Machine-learning estimates for possibly hypothetical materials (not simulated directly)

Calculations on In3Te [No. 123] with ML-r2SCAN+rVV10 yield a predicted bandgap of 0.00 eV.